Estimated by a model fitted to DFT

Within ML-estimated r2SCAN+rVV10, Ti2O (0001) [P-3m1]/InGaO3 (0001) [P6_3/mmc] (remark: this method failed a lab check: work of separation) is found to have an interfacial work of separation of 4.47 J m⁻².
MoO2 (100) [P2_1/c]/In (101) [I4/mmm] was studied in ML-estimated r2SCAN+rVV10, where its interfacial work of separation equals 0.88 J m⁻².